# Machine-learning estimates for materials that may not exist (not calculations)

crystal  space group  method  shear modulus of elasticity [GPa]
Li4Fe4GePb3O16  Imma  ML-r2SCAN+U  58
PtIrMoV  Pmmm  ML-DFT (r2SCAN)  168
V8Pr12C19  R-3m  ML-DFT (LDA)  77
SnIn2NiO6  P2_1/c  ML-r2SCAN+U  76
ZrTeSe4  C2/m  ML-r2SCAN+rVV10  20
C14H18N4  Pc  ML-r2SCAN+rVV10  5
Np2Nb3VTe8  C2/m  ML-DFT (r2SCAN)  33
Al2HgSe4  I-4  ML-DFT (r2SCAN)  21
Ti3CoCu3Si6Ni7  I-4m2  ML-DFT (r2SCAN)  88
Ru3Fe6HoY2B6  R-3m  ML-DFT (r2SCAN)  91
Ta4Ba5O14  C2/m  ML-DFT (r2SCAN)  73
SbTePd6Rh  Pmc21  ML-DFT (r2SCAN)  33